ML-HSE06 predicts that a chlorine-for-tellurium substitution in Ba4Sr3Y2Te8O2 (C2/m) (remark: further charges may be stable) has a transition level above valence band (+1/0) of 2.00 eV.
ML-HSE06 with spin–orbit coupling gives AlAs0.9375P0.0625/GaP on Ge(110) (remark: this method failed a lab check) an electron barrier from the first layer into the second of 0.04 eV.